ML-r2SCAN predicts that Ti alloyed with Li (T = 750 K) has a segregation free energy at grain boundaries (ΔF_seg) of -0.2 eV.
ML-HSE06 gives AlIn7GeSe4S9 in I222 a predicted band gap of 1.9 eV.